ML-r2SCAN+rVV10 with HSE06 band edges gives rutile-type ZnF2(110) covered by Os(0001) an n-type SBH of 1.96 eV.
ML-r2SCAN+rVV10 with HSE06 band edges gives the MnF2(100)/Ga2AsP(100) [zincblende (110)] interface a band offset VBM(MnF2) − VBM(Ga2AsP) of -2.00 eV.
ML-DFT-r2SCAN gives Pt2Au3F4 in C2/m a predicted energy band gap of 0.00 eV.
ML-DFT-HSE06 predicts that LaHf2Ti6As3C6 in P3m1 has a predicted energy band gap of 0.00 eV.
ML-r2SCAN+rVV10 gives amorphous Pb58La42 oxynitride with 30% N (remark: a learned potential made the glass) a Young's modulus (Y) of 44.6 GPa.
ML-r2SCAN+U predicts that AcCo4O8 in C2/m has a predicted energy band gap of 1.41 eV.
ML-DFT-r2SCAN predicts that the (2 1 1) surface plane of BaCs2F4 in #88 has a VBM depth below vacuum of 5.88 eV.
ML-DFT-HSE06 gives Y3AlTe6 in #87 a formation enthalpy of -1.34 eV atom⁻¹.